Machine-learning estimates (not simulated directly).

With ML-r²SCAN+rVV10 with HSE06 band edges, we obtain for a Ru(0001) contact to ML antimonene (remark: this method failed a lab check) a φBn of 0.90 eV.